Formula & Space group & Functional & Remark & Result \\
\hline
cubic Ac3Te2Se2 & I213 & ML-r²SCAN+rVV10 & - & estimated E_g 0.00 eV \\
monoclinic Cs4KSiBiAs2(001) surface & P21/m & ML-r2SCAN meta-GGA & - & surface energy 0.15 J m-2 \\
triclinic C20H22F6S2Nb & P-1 & ML-r²SCAN+rVV10 & - & average electron effective mass 14.8 m_e \\
MgSc on amorphous Al2O3 with 2 O/nm² between them & - & ML-r2SCAN meta-GGA & a learned potential made the glass & rigid work of separation 2.97 J m-2 \\